Task: estimate the ML-r2SCAN result for AgScBaS<sub>3</sub> (space group Cmcm).
Answer: r2SCAN-calculated ε<sub>inf</sub> 6.67

Task: estimate the ML-r2SCAN result for (C<sub>5</sub>H<sub>5</sub>NBr)(BF<sub>4</sub>) (space group C2/c).
Answer: high-frequency dielectric constant 2.50

Q: What does ML-r2SCAN and r2SCAN+rVV10 give for CuBiSrTe<sub>3</sub> (space group P2<sub>1</sub>/m)?
A: The high-frequency dielectric constant is 11.2.

Q: What does ML-r2SCAN give for Sr2SiSe2S2 (space group Ama2)?
A: The r2SCAN-calculated ε<sub>inf</sub> is 4.75.

Q: What does ML-HSEsol give for SnAu<sub>2</sub>HgS<sub>4</sub> (space group C2/m)?
A: The high-frequency dielectric constant is 7.26.

Q: What does ML-HSE06 give for NbBi<sub>3</sub>Te<sub>7</sub> (space group P2<sub>1</sub>)?
A: The high-frequency dielectric constant is 20.4.

Task: estimate the ML-r2SCAN result for Sc<sub>2</sub>Ca<sub>2</sub>O<sub>5</sub> (space group Pnma).
Answer: high-frequency dielectric constant 3.75

Q: What does ML-HSE06 give for ordered K<sub>0.75</sub>Na<sub>0.25</sub>FeF<sub>4</sub> (space group P4/mbm)?
A: The high-frequency dielectric constant is 2.21.

Task: estimate the ML-HSE06 result for OsSe2 (space group Pnnm).
Answer: high-frequency dielectric constant 13.4

Task: estimate the ML-r2SCANh result for GaInTe<sub>3</sub> (space group Cc).
Answer: high-frequency dielectric constant 8.7

Task: estimate the ML-r2SCAN result for WV<sub>2</sub>O<sub>8</sub> (space group Cmm2).
Answer: r2SCAN-calculated ε<sub>inf</sub> 5.75

Q: What does ML-HSE06 give for HfSO<sub>6</sub>H<sub>2</sub> (space group Pnma)?
A: The high-frequency dielectric constant is 2.77.

Task: estimate the ML-HSE06 result for CrK<sub>2</sub>F<sub>8</sub> (space group C2/m).
Answer: high-frequency dielectric constant 2.27

Q: What does ML-r2SCAN give for BeCs<sub>2</sub>O<sub>2</sub> (space group P2<sub>1</sub>/c)?
A: The r2SCAN-calculated ε<sub>inf</sub> is 2.96.

Q: What does ML-r2SCANh give for Nb<sub>2</sub>Cd<sub>3</sub>O<sub>8</sub> (space group R-3m)?
A: The high-frequency dielectric constant is 3.72.

Q: What does ML-HSE06 give for PbLuSI<sub>2</sub>O<sub>10</sub> (space group P2/c)?
A: The high-frequency dielectric constant is 3.73.